Machine-learning estimates, not calculations

Formula & Functional & Remark & Result \\
\hline
Cu(001) coating on CaWO₄(001) & ML-r2SCAN+rVV10 & this method failed a lab check: a work of adhesion's change between two substrates & work of interfacial separation per unit area 0.6 J/m^2 \\
Nb(110) (Im3̄m)/TiSe₂(0001) (P3̄m1) & ML-r2SCAN+rVV10 & - & interface separation energy 2.3 J/m^2 \\
Y(0001) coating on SrMoO₄(112) & ML-r2SCAN+rVV10 & this method failed a lab check: a work of adhesion's change between two substrates & work of interfacial separation per unit area 2.3 J/m^2 \\
Pnma Cr3C(010) on R-3m Ca2AsI(0001) & ML-r2SCAN+rVV10 & this method failed a lab check: work of separation & interface separation energy 0.8 J/m^2 \\
LuMg(110) (Pm3̄m)/Pd₇Se₂(001) (P2₁/c) & ML-r2SCAN+rVV10 & - & interface separation energy 3.9 J/m^2 \\
PtTe(0001) (R3̄m)/CrB(010) (Cmcm) & ML-r2SCAN+rVV10 & - & interface separation energy 2.2 J/m^2 \\
Nb₅Se₄(100) (I4/m)/MgB₂(101̄1) (P6/mmm) & ML-r2SCAN+rVV10 & - & interface separation energy 0.7 J/m^2 \\
Cu₃Au(111) coating on Li₂SiO₃(100) & ML-r2SCAN+rVV10 & this method failed a lab check: a work of adhesion's change between two substrates & work of interfacial separation per unit area 0.6 J/m^2 \\
I4/mmm WSi2(101) on Fd-3m YRh2(110) & ML-r2SCAN+rVV10 & - & interface separation energy 4.1 J/m^2 \\
Ti₃B₄(001) (Immm)/ZrPtGe(001) (Pnma) & ML-r2SCAN+rVV10 & - & interface separation energy 3.5 J/m^2 \\
TeO₃(011̄2) (R3̄c)/ZnO₂H₂(001) (P2₁2₁2₁) & ML-r2SCAN+rVV10 & - & interface separation energy 2.6 J/m^2 \\
I4/mmm MoSi2(101) on P63/mmc Ru(10-10) & ML-r2SCAN+rVV10 & - & interface separation energy 5.1 J/m^2 \\
DyH₂(111) (Fm3̄m)/OsAl₂(001) (I4/mmm) & ML-r2SCAN+rVV10 & this method failed a lab check: work of separation & interface separation energy 2 J/m^2 \\
Tl(0001) coating on Hf-terminated HfB₂(0001) & ML-r2SCAN+rVV10 & this method has passed no lab check, and failed one on pairs that react & work of interfacial separation per unit area 2.4 J/m^2 \\
LuPd(110) (Pm3̄m)/GeO₂(101̄0) (P3₁21) & ML-r2SCAN+rVV10 & this method failed a lab check: work of separation & interface separation energy 3.8 J/m^2 \\
PbClF(001) (P4/nmm)/LiCoO₂(101̄4) (R3̄m) & ML-r2SCAN+rVV10 & - & interface separation energy 0.5 J/m^2 \\
CoSn₂(110) (I4/mcm)/Mg(101̄0) (P6₃/mmc) & ML-r2SCAN+rVV10 & - & interface separation energy 1.6 J/m^2 \\
Pm-3m NdZn(110) on P63mc PbI2(0001) [4H polytype] & ML-r2SCAN+rVV10 & this method failed a lab check: work of separation & interface separation energy 0.8 J/m^2 \\
BaH₂(001) (Pnma)/SnF₄(001) (I4/mmm) & ML-r2SCAN+rVV10 & - & interface separation energy 0.9 J/m^2 \\
Pt(001) on WO3(−101) (monoclinic tungsten trioxide structure) & ML-r2SCAN+rVV10 & this method failed a lab check: a work of adhesion's change between two substrates & work of interfacial separation per unit area 0.6 J/m^2 \\
Pm-3m ThTe(111) on C2/m Pt3Si(11-1) & ML-r2SCAN+rVV10 & - & interface separation energy 4.5 J/m^2 \\
Ta₂C(011̄1) (P3̄m1)/Cu₂GeTe₃(101) (Imm2) & ML-r2SCAN+rVV10 & - & interface separation energy 2.2 J/m^2 \\
P63/mmc Zr(0001) on Fm-3m Rh2P(111) & ML-r2SCAN+rVV10 & - & interface separation energy 4.1 J/m^2 \\
Au(100) (Fm3̄m)/ThRh₃(110) (Pm3̄m) & ML-r2SCAN+rVV10 & - & interface separation energy 3.3 J/m^2 \\
Immm V3B4(001) on P63/mmc LaSeF(10-14) & ML-r2SCAN+rVV10 & this method failed a lab check: work of separation & interface separation energy 1.6 J/m^2 \\
Al(001) coating on rutile-type TiO₂(100) & ML-r2SCAN+rVV10 & this method failed a lab check: a work of adhesion's change between two substrates & work of interfacial separation per unit area 1.2 J/m^2 \\
Cu(001) coating on CaCO₃(101̄4) & ML-r2SCAN+rVV10 & this method failed a lab check: a work of adhesion's change between two substrates & work of interfacial separation per unit area 0.7 J/m^2 \\
Pt₃Si(111̄) (C2/m)/MoC(112̄0) (P6̄m2) & ML-r2SCAN+rVV10 & - & interface separation energy 4.5 J/m^2 \\
MoC(101̄0) (P6̄m2)/LiCoO₂(0001) (R3̄m) & ML-r2SCAN+rVV10 & this method failed a lab check: work of separation & interface separation energy 1.1 J/m^2 \\
Co(100) (Fm3̄m)/SiO₂(101) (I4̄2d) & ML-r2SCAN+rVV10 & this method failed a lab check: work of separation & interface separation energy 1.9 J/m^2 \\
Ti₂O(101̄0) (P3̄m1)/Rb₂Se(111) (Fm3̄m) & ML-r2SCAN+rVV10 & this method failed a lab check: work of separation & interface separation energy 1.1 J/m^2 \\
Mg(0001) (P6₃/mmc)/Hf₃Te₂(001) (I4/mmm) & ML-r2SCAN+rVV10 & - & interface separation energy 0.5 J/m^2 \\